Output of a DFT surrogate for known or invented materials

[ML-HSE06] ordered GaSe₀.₇₅S₀.₂₅ (P4̄): estimated band-gap energy = 2.1 eV
[ML-HSE06] Y2MnGeTe4Se (P-1): estimated band-gap energy = 1.2 eV